Surrogate-model predictions

Q: What does ML-r2SCAN+rVV10 give for Ag3Sn(100) on a TmAu(111) substrate?
A: The work of separation (WoS) is 2.15 J/m2.

Task: estimate the ML-r2SCAN+rVV10 result for Cmce Ga(001) on I4/mmm WSi2(001).
Answer: work of separation (WoS) 1.91 J/m2

Q: What does ML-r2SCAN+rVV10 give for Cu2CdSiTe4(001) on a NaCl(100) substrate?
A: The work of separation (WoS) is 0.23 J/m2.

Q: What does ML-r2SCAN+rVV10 give for ZrRh3(110) on a Hf(10-11) substrate?
A: The work of separation (WoS) is 5.58 J/m2.

Q: What does ML-r2SCAN+rVV10 give for Pm-3n Mo3Ga(110) on P-62m TaN(11-20)?
A: The work of separation (WoS) is 3.63 J/m2.

Task: estimate the ML-r2SCAN+rVV10 result for CdF2(110) on a Na2PtO2(011) substrate.
Answer: work of separation (WoS) 1.08 J/m2

Q: What does ML-r2SCAN+rVV10 give for Lu(0001) on a Mo2GaC(10-12) substrate?
A: The work of separation (WoS) is 3.78 J/m2.

Task: estimate the ML-r2SCAN+rVV10 result for TiC(100) on a Cu2SiSe3(010) substrate (remark: this method failed a lab check: work of separation).
Answer: work of separation (WoS) 1.1 J/m2

Q: What does ML-r2SCAN+rVV10 give for Tc(10-10) on a Ti3InN(100) substrate?
A: The work of separation (WoS) is 4.24 J/m2.

Task: estimate the ML-r2SCAN+rVV10 result for Gd2BiO2(001) on a CuBr(110) substrate (remark: this method failed a lab check: work of separation).
Answer: work of separation (WoS) 2.05 J/m2

Task: estimate the ML-r2SCAN+rVV10 result for ScNi2(100) on a V3Sb(110) substrate.
Answer: work of separation (WoS) 4.84 J/m2

Task: estimate the ML-r2SCAN+rVV10 result for Im-3m W(100) on P212121 Ag2SiO3(001) (remark: this method failed a lab check: work of separation).
Answer: work of separation (WoS) 3.3 J/m2